Output of a DFT surrogate (not simulated directly):

At the ML-r²SCAN+rVV10 with HSE06 band edges level, an α2-Ti3Al (0001)/α-B6O (0001) stack (remark: this method failed a lab check) shows an n-type Schottky barrier of 0.1 eV.